Approximate values: calculated results with some random noise added.

Turning to Se in place of Ge or Si at the interface of Ge on Si(111) (1.95×10¹⁴ per cm²), the approximate r2SCAN meta-GGA impurity energy at the interface relative to the Si interior amounts to about 0.0 eV.
Entry for As_Ge or As_Si at the Si₀.₇₅Ge₀.₂₅/Si(110) interface (2D concentration of 0.6×10¹⁴ atoms per cm²) (remark: the alloy is an ordered stand-in): approximate r2SCAN meta-GGA impurity energy at the interface relative to the Si interior = about -0.05 eV.
The approximate r2SCAN meta-GGA result for the impurity energy at the interface relative to the Si interior of bismuth occupying germanium or silicon sites at the interface of silicon grown on (001)-oriented Si₀.₇₅Ge₀.₂₅ (2D concentration of 1.66×10¹⁴ atoms per cm²) (remark: the alloy is an ordered stand-in) is -0.05 eV.
We consider Sn in place of Ga or In at the interface of In0.5Ga0.5P on GaAs(001) (1.56×10¹⁴ per cm²), for which the approximate HSE06 hybrid DFT E(solute at interface) − E(solute in bulk GaAs) is -0.1 eV.
Note that the approximate r2SCAN meta-GGA impurity energy at the interface relative to the Ge interior for F_i at the Si₀.₅Ge₀.₅/Ge(001) heterointerface (2D concentration of 1.55×10¹⁴ atoms per cm²) (remark: the alloy is an ordered stand-in) is -0.26 eV.
Approximate r2SCAN meta-GGA | Cu_i at the Si₀.₅Ge₀.₅/Si(110) heterointerface (2D concentration of 0.6×10¹⁴ atoms per cm²) (remark: the alloy is an ordered stand-in) | E(solute at interface) − E(solute in bulk Si₀.₅Ge₀.₅) | -0.24 eV
Using approximate r2SCAN meta-GGA, we find that the E(solute at interface) − E(solute in bulk In₀.₅Ga₀.₅As) for B in place of Al, Ga or In at the interface of In0.5Al0.5As on In0.5Ga0.5As(001) (1.44×10¹⁴ per cm²) is -0.03 eV.
